Output of a DFT surrogate

## Pb2MgS3 (01-12) surface [#164]
ML-r²SCAN results
valence band maximum below the vacuum level: 4.65 eV

## Cu3SbNa4 [#31]
ML-r²SCAN results
remark: without LO-TO splitting
ω_max(Γ): 239 cm-1

## amorphous Fe56B25N13H6 at 2.664 g/cm³
ML-r2SCAN+rVV10 results
remark: a learned potential made the glass
modulus of elasticity in tension: 287 GPa

## Ti5FeC6 [C2/m], neutral Fe vacancy, Fe-rich
ML-r²SCAN results
E_f: 2.35 eV

## ZrPdAs (101) surface [#62]
ML-r²SCAN results
electron work function: 3.90 eV

## Hf3Pb/a-Al2O3 interface, interfacial oxygen 4.5 nm⁻²
ML-r²SCAN results
remark: a learned potential made the glass; this method failed a lab check
effective work function (EWF): 3.77 eV

## Mo on O-terminated diamond(111)
ML-r²SCAN results
specific interfacial energy: -3.78 J m-2

## RuAl(111) (Pm-3m)/GaN(11-20) (P63mc) Schottky contact, fit 3
ML-r2SCAN+rVV10 with HSE06 band edges results
remark: this method failed a lab check
barrier height Φ_Bn: 1.28 eV

## ScGa2Fe8SiRu8 [#36]
ML-r²SCAN results
B_0: 205 GPa

## YMg(110) (Pm-3m)/SnO2(100) (P42/mnm) Schottky contact
ML-r2SCAN+rVV10 with HSE06 band edges results
remark: this method failed a lab check
barrier height Φ_Bn: -0.73 eV

## Co2TiSi4O12 [#2]
ML-r2SCAN+U+rVV10 results
B_0: 88 GPa

## B6As [R-3m], (10-14) surface
ML-r²SCAN results
valence band maximum below the vacuum level: 5.75 eV

## LaPdPt [#12]
ML-r²SCAN results
ΔE_f: -1.03 eV per atom

## film of K(110) on brookite-type TiO2(110)
ML-r2SCAN+rVV10 with HSE06 band edges results
barrier height Φ_Bn: 0.23 eV

## amorphous Ti0.53Ga0.4Ge0.07O1.8
ML-r2SCAN+rVV10 results
remark: a learned potential made the glass
volumetric mass density: 4.38 g/cc

## RbSrLaSCl4 [#2]
ML-r2SCAN+rVV10 results
m_e*: 8.5 m_0

## La3Mg4Al7 (101) surface [#12]
ML-r2SCAN+rVV10 results
electron work function: 3.67 eV

## AgCO2F2 [#14]
ML-HSE results
ε_inf: 3.53

## Sc2CuPd2Au (010) surface [#62]
ML-GGA-PBEsol results
electron work function: 4.14 eV

## PtAl2 in contact with AlGaN2(10-10)
ML-r2SCAN with HSE06 band edges results
remark: this method failed a lab check
barrier height Φ_Bn: 1.92 eV

## Zr6OP [#9]
ML-r²SCAN results
room-temperature resistivity: 163 μΩ-cm

## LiBrO3 [#1], at a temperature of 300 K
ML-r²SCAN results
isotopically pure lattice thermal conductivity: 1.53 W/m·K

## yttrium orthoniobate (YNbO4) [#15], substitutional F impurity at the O site (F_{O})
ML-HSE results
remark: further charges may be stable
(-/0) thermodynamic transition level above the valence band edge: 4.62 eV

## Ta4V5GaC5 (10-10) surface [#194]
ML-RPBE results
adsorption energy of CO calculated with the RPBE functional: -1.54 eV

## tantalum trisulphide (TaS3) [#71]
ML-HSE results
estimated energy band gap: 0.00 eV

## orthorhombic iron(III) molybdate (121) surface, from the bulk band edges
ML-r²SCAN results
valence band maximum below the vacuum level: 8.91 eV

## PuIr3O8 [Immm], (013) surface
ML-r²SCAN results
surface formation energy: 1.60 J m-2

## SnZrO (010) surface [#31]
ML-r²SCAN results
electron work function: 4.42 eV

## Ba2In2O5(100) (Ima2) deposited on ZnTe(100) (F-43m)
ML-r2SCAN+rVV10 with HSE06 band edges results
band offset VBM(film) − VBM(substrate): -0.55 eV

## Sc3Ru/a-HfSiO4 interface
ML-r²SCAN results
remark: a learned potential made the glass
unrelaxed work of separation: 2.97 J m-2

## diarsenic pentoxide (As2O5) [#59]
ML-r2SCAN and r2SCAN+rVV10 results
static dielectric constant κ: 9.5

## Fd-3m MgAl2O4(100) on I-4 Hg2GeSe4(001)
ML-r2SCAN+rVV10 with HSE06 band edges results
band offset VBM(film) − VBM(substrate): -2.49 eV